# Properties predicted by machine learning for possibly hypothetical materials (not simulated directly)

[ML-r2SCAN and r2SCAN+rVV10] K2Cu2HfTe4 (P42/mcm): static relative permittivity = 8.8
[ML-r2SCAN+rVV10] ZrSi (111) (Cmcm): surface energy σ = 1.83 J/m2
[ML-r²SCAN] NbIr3 (P21/m): predicted band gap = 0.00 eV
[ML-r2SCAN+rVV10 with HSE06 band edges] Fm-3m TiN(100) on Pm-3m SrTiO3(110) (remark: this method failed a lab check): barrier height ΦBn = 0.08 eV
[ML-r²SCAN] Tl-doped Ni at 450 K: free energy of solute segregation to grain boundaries = -0.99 eV
[ML-r2SCAN+U] Ba3SrMnCoPdO8 (P-1): predicted band gap = 1.39 eV
[ML-HSE06] LiLa2OsO6 (010) (P21/c), from the bulk band edges: IP = 5.90 eV
[ML-HSE06] Bi3Sn4O12(VO3) (P312): clamped-ion dielectric permittivity ε(∞) = 4.68
[ML-r2SCAN+rVV10] K3La3Si3Se8S13 (I4mm): predicted band gap = 1.99 eV
[ML-HSE06] BaMg2Bi2 (P-3m1), K incorporated on the Ba sublattice (K_Ba) (remark: further charges may be stable): acceptor ionization energy (-/0) = 0.01 eV
[ML-r2SCAN+rVV10] 34.2La2O3-38.9ZrO2-26.8HfO2 glass (mol%) (remark: a learned potential made the glass): density = 6.62 g cm⁻³
[ML-r2SCAN+rVV10] La3HfO (Pm-3m): bulk modulus = 68 GPa
[ML-r2SCAN+rVV10 with HSE06 band edges] tetragonal BaTiO3(110)/SnSe2(0001) heterostructure: hole barrier from the film into the substrate = -0.46 eV
[ML-r²SCAN] Na7Nb7Si3P2O32 (P21/m): clamped-ion dielectric permittivity ε(∞) = 3.68
[an ML model of a learned potential] Sb32Te36S32 glass: density = 5.11 g cm⁻³
[ML-r²SCAN] Ta6Cr5Mn (Immm): formation enthalpy = 0.05 eV atom⁻¹